Surrogate-model predictions

- polar orthorhombic HfO2 (Pca2_1), Fe_i diffusion, charge state +3: ML-r²SCAN migration barrier 3.01 eV
- α-quartz SiO2 (P3_221), Cu_i diffusion, charge state +2: estimated r²SCAN migration barrier 0.15 eV
- cuprite (Cu2O), titanium-on-copper substitution adjacent to a carbon-on-copper substitution (Ti_Cu–C_Cu): ML-predicted HSE (remark: shallow levels aren't counted) (+/0) donor level above the valence band 1.05 eV
- zinc-blende CdTe (F-43m), I on Te's site next to S on Te's site: ML-predicted HSE binding energy of the complex for I_Te (q = +1) + S_Te (q = 0) ⇌ (I_Te–S_Te) (q = +1) (energy cost of separating the pair) 0.08 eV
- α-Al2O3, sulfur-on-oxygen substitution adjacent to a hafnium-on-aluminum substitution (S_O–Hf_Al): ML-estimated HSE binding energy of the complex for Hf_Al (q = +1) + S_O (q = +2) ⇌ (Hf_Al–S_O) (q = +3) (energy cost of separating the pair) -0.54 eV
- tetragonal SnO (P4/nmm), As_i diffusion, charge state +3: surrogate r²SCAN migration barrier 1.11 eV
- β-Ga2O3 (C2/m), Ta_i diffusion, charge state +4: surrogate HSE migration barrier 1.42 eV
- rutile SnO2 (P4_2/mnm), magnesium-on-tin substitution adjacent to a hafnium-on-tin substitution (Mg_Sn–Hf_Sn): ML-HSE (remark: shallow levels aren't counted) (+/0) donor level above the valence band 0.44 eV
- zinc-blende GaSb (F-43m), oxygen interstitial defect adjacent to an arsenic-on-gallium substitution (O_i–As_Ga): surrogate HSE binding energy of the complex for neutral pair from neutral constituents (energy cost of separating the pair) 0.29 eV
- cubic GaAs, tellurium-on-arsenic substitution adjacent to a fluorine-on-arsenic substitution (Te_As–F_As): ML-predicted HSE binding energy of the complex for Fermi level in the middle of the gap (energy cost of separating the pair) 0.43 eV
- 3C-SiC (F-43m), Hf_i diffusion, charge state +1: ML-estimated HSE migration barrier 1.84 eV
- diamond cubic Si (Fd-3m), manganese interstitial defect adjacent to a chlorine interstitial defect (Mn_i–Cl_i): surrogate HSE binding energy of the complex for Cl_i (q = 0) + Mn_i (q = 0) ⇌ (Cl_i–Mn_i) (q = 0) (energy cost of separating the pair) 1.31 eV
- monoclinic HfZrO4 (Pc), cobalt interstitial defect adjacent to a zinc-on-hafnium substitution (Co_i–Zn_Hf), alloy with ordered site occupancy: estimated HSE (remark: shallow levels aren't counted) (2+/+) double donor level below the conduction band 4.35 eV
- α-quartz GeO2, nitrogen-on-oxygen substitution adjacent to an iodine-on-oxygen substitution (N_O–I_O): ML-predicted HSE (remark: shallow levels aren't counted) (2+/+) double donor level below the conduction band 4.05 eV
- wurtzite GaN (P63mc), Sc on Ga's site next to Se on N's site: surrogate HSE binding energy of the complex for Fermi level at the conduction band minimum (energy cost of separating the pair) -0.03 eV
- rhombohedral YOF (R-3m), interstitial vanadium diffusion, charge state +2: ML-r²SCAN migration barrier 2.12 eV
- rhombohedral LiTaO3 (R3c), Ru_i diffusion, charge state +2: ML-predicted HSE migration barrier 2.41 eV
- InGaZnO4 (P2/m), Zn on Ga's site next to interstitial O, an ordered alloy: ML-estimated HSE binding energy of the complex for Zn_Ga (q = -1) + O_i (q = 0) ⇌ (Zn_Ga–O_i) (q = -1) (energy cost of separating the pair) 0.07 eV
- diamond-cubic Ge (Fd-3m), Pt on Ge's site next to interstitial vanadium (V, which isn't a vacancy): ML-predicted HSE (remark: shallow levels aren't counted) (+/0) donor level below the conduction band 0.52 eV
- cubic Sc2O3, oxygen vacancy adjacent to a tungsten-on-scandium substitution (V_O–W_Sc): estimated HSE binding energy of the complex for W_Sc (q = +1) + V_O (q = 0) ⇌ (W_Sc–V_O) (q = +1) (energy cost of separating the pair) 0.92 eV
- wurtzite zinc oxide, defect pair of a K-on-Zn substitution and a Na-on-Zn substitution: ML-estimated HSE binding energy of the complex for K_Zn (q = -1) + Na_Zn (q = -1) ⇌ (K_Zn–Na_Zn) (q = -2) (energy cost of separating the pair) -0.42 eV
- zinc-blende InP (F-43m), manganese-on-indium substitution adjacent to an iron-on-indium substitution (Mn_In–Fe_In): surrogate HSE (remark: shallow levels aren't counted) (-/2-) double acceptor level above the valence band 1.11 eV
- diamond (C), oxygen interstitial defect adjacent to a cobalt interstitial defect (O_i–Co_i): ML-HSE (remark: shallow levels aren't counted) (+/-) transition level above the valence band 2.93 eV
- wurtzite AlN (P6_3mc), aluminum-vacancy-assisted migration of aluminum-site lithium, charge state -5: ML-r²SCAN migration barrier 2.09 eV
- MgO (Fm-3m), As on Mg's site next to Ti on Mg's site: ML-estimated HSE binding energy of the complex for As_Mg (q = -1) + Ti_Mg (q = 0) ⇌ (As_Mg–Ti_Mg) (q = -1) (energy cost of separating the pair) 0.8 eV
- zinc-blende ZnTe (F-43m), zinc-vacancy-assisted migration of zinc-site yttrium, charge state -1: surrogate HSE migration barrier 1.49 eV
- cubic Y2O3, tungsten-on-yttrium substitution adjacent to a titanium-on-yttrium substitution (W_Y–Ti_Y): ML-estimated HSE binding energy of the complex for Ti_Y (q = +1) + W_Y (q = +1) ⇌ (Ti_Y–W_Y) (q = +2) (energy cost of separating the pair) 0.17 eV
- h-BN, yttrium-on-boron substitution adjacent to a chlorine-on-nitrogen substitution (Y_B–Cl_N): ML-estimated HSE (remark: shallow levels aren't counted) (-/2-) double acceptor level above the valence band 5.33 eV
- cubic BAs (F-43m), chromium interstitial defect adjacent to a calcium-on-boron substitution (Cr_i–Ca_B): ML-HSE (remark: shallow levels aren't counted) (+/0) donor level above the valence band 0.37 eV
- rhombohedral LaAlO3, sodium-on-lanthanum substitution adjacent to a magnesium-on-lanthanum substitution (Na_La–Mg_La): ML-estimated HSE binding energy of the complex for neutral pair from neutral constituents (energy cost of separating the pair) 0.9 eV